Calculated results with some random noise added

| compound | symmetry | system | functional | binding energy (positive if they attract) (Al_Hf(-1) + In_Hf(-1) → Al_Hf–In_Hf(-2)) [eV] |
|---|---|---|---|---|
| monoclinic HfO2 | P21/c | Al on Hf's site next to In on Hf's site | approximate HSE06 | -0.34 |